These calculated values have been blurred a little, so none is exact.

Approximate r²SCAN with HSE06 band edges predicts the electron barrier for Si (001) with a Ni3Si overlayer, with segregated Mg (remark: this method failed its lab check) to be 0.33 eV.
In this work, the segregation energy (from the interior of AlN) for Sn in place of Al or Ga at the interface of AlN on GaN(0001) (2.85×10¹⁴ per cm²) at the approximate r2SCAN level is about -0.22 eV.
The shift of the electron barrier for As for Si in plane 5 (site 4, with 4 Si as neighbours) at a contact of amorphous Ti0.50Si0.50 on Si, sample 14, according to approximate r²SCAN (Ansatz, on VASP's structure), is -0.7 eV.
System: Mo on W's site next to P on Se's site in 2H-WSe2 (P63/mmc); functional: approximate r2SCAN; lowest energy found relative to the nearest pair (charge -1, 5.28 Å apart): -0.18 eV.
In the case of the F_i-Zn_In associate in cubic In2O3 (remark: Zn_In–F_i(0) can rearrange into a lower defect; the host may rearrange around Zn_In–F_i(0); Zn_In–F_i can rearrange into a lower defect; F_i can rearrange into a lower defect), the binding energy (positive if they attract) (between neutral defects) from approximate HSE06 is 0.89 eV.
For the transition level above valence band (0/-1) of the Mg_Si-Cl_C associate in 4H-SiC, approximate r2SCAN yields about 2.0 eV.
System: S_Si in the film at the a-Ti0.50Si0.50/Si interface (wide sample 9, site 8, coordination: 5 Ti, 3 Si); functional: approximate r²SCAN (VASP, relaxed); shift of the electron barrier: 0.08 eV.
As for a Σ3 twist (110) grain boundary in Cu, second form, with S in hole 3 and its tight atom taken out, the segregation energy per defect with approximate r²SCAN (VASP, on a learned potential's structure, coarse mesh) comes out at -1.11 eV.
The approximate HSE06 data give the migration barrier (within the (0 0 1) plane) for migration of the Hf interstitial in wurtzite ZnO (q=+4) as 1.91 eV.
Approximate HSE06 binding energy (positive if they attract) (Fermi level at mid-gap) for the F_O-F_O associate in sapphire (Al2O3): about -0.53 eV.
Result for Sn in place of Al or Ga at the interface of Al0.5Ga0.5As on GaAs(001) (0.78×10¹⁴ per cm²), approximate r2SCAN level, segregation energy (from the interior of Al0.5Ga0.5As): about 0.00 eV.
